# Predictions of a model fitted to DFT for materials that may not exist (not calculations)

Compound & Symmetry & Case & Functional & Remark & Result \\
\hline
amorphous Ca2Pr2O5 on monolayer WS2 & - & - & ML-r2SCAN with hybrid band edges & a learned potential made the glass; this method failed a lab check; 4f levels left out & electron barrier 3.1 eV \\
Ca3BiAs & Pmmn & - & ML-r2SCAN meta-GGA & - & bulk modulus 39 GPa \\
Na2Te8Pd4W & I4/mmm & (213) surface & ML-r2SCAN meta-GGA & - & work function 4.7 eV \\
Li3Y2InF12 & C2/c & - & ML-r2SCAN meta-GGA & - & estimated band gap 6.4 eV \\
orthorhombic Ca$_2$TaWN$_5$ & Cmc2$_1$ & - & ML-r2SCAN meta-GGA & - & hole mass 1.7 m_e \\
MgSe & P63mc & Se vacancy & ML-DD-RSH-CAM & further charges may be stable & transition level above valence band (+1/0) 2.7 eV \\
amorphous As47Y46Ti7 oxynitride with 9% N & - & - & ML-r2SCAN meta-GGA & a learned potential made the glass & formation energy -2.7 eV/atom \\
monoclinic CuGaSSe & Cc & cobalt-on-copper substitution ($\mathrm{Co_{Cu}}$) & ML-HSE06 hybrid DFT & further charges may be stable & transition level above valence band (+1/0) 1.1 eV \\
orthorhombic Sc$_2$CO$_5$ & Cmcm & - & ML-r2SCAN meta-GGA & - & electronic permittivity 3.6 \\
trigonal WMo$_2$N$_3$ & P3m1 & - & ML-r2SCAN meta-GGA & - & energy of formation -0.5 eV per atom \\
PbSnO$_3$/YGa$_x$Lu$_{1-x}$O$_3$ (x = 0.75), coherently strained to (001)-oriented NdGaO$_3$ & - & - & an ML model of a dielectric-dependent hybrid with spin–orbit coupling & this method failed a lab check & hole barrier from the first layer into the second 0.6 eV \\
MoPt$_2$Si$_3$ in contact with AlGaAs$_2$ (001) & - & - & ML-r2SCAN with HSE06 band edges & this method failed a lab check & electron barrier 1.0 eV \\
tetragonal ScMgPd$_2$ & P4/mmm & - & ML-r2SCAN meta-GGA & - & resistivity at 300 K 8 μΩ cm \\
tetragonal Cu$_2$MoO$_4$ & I$\bar{4}$ & (301) face & ML-r2SCAN+U+rVV10 & - & ionization potential 5.8 eV \\
tetragonal Ge$_{12}$H$_{12}$BrP & P$\bar{4}$2m & - & ML-r2SCAN+rVV10 & - & estimated band gap 1.7 eV \\
orthorhombic PdVF$_5$·2H$_2$O & Imma & - & ML-HSE06 hybrid DFT & - & electronic permittivity 2.4 \\